Mg₂VO₃(PO₄) [Cm]
functional: ML-r2SCAN
hydrostatic d coefficient magnitude: 9.96 pC/N

BaInPO [P6₃mc]
functional: ML-r2SCAN
hydrostatic d coefficient magnitude: 1.98 pC/N

zirconium tin selenide (ZrSnSe₄) [Cmc2₁]
functional: ML-r²SCAN+rVV10 and r²SCAN
hydrostatic d coefficient magnitude: 5.34 pC/N

copper holmium tungsten oxide (Cu₂HoWO₆) [P1]
functional: ML-r²SCAN+U and HSE06
hydrostatic d coefficient magnitude: 7.45 pC/N

RhSeF [P3m1]
functional: ML-r²SCAN+rVV10 and r²SCAN
hydrostatic d coefficient magnitude: 7.57 pC/N

Sr₂MoO₄(SeO₃) [P2₁]
functional: ML-r2SCAN
hydrostatic d coefficient magnitude: 2.34 pC/N

C9H10AgNO2 [P21]
functional: ML-r²SCAN+rVV10 and r²SCAN
hydrostatic d coefficient magnitude: 1.86 pC/N

ZnGa2Se3S [P1]
functional: ML-r2SCAN
hydrostatic d coefficient magnitude: 0.33 pC/N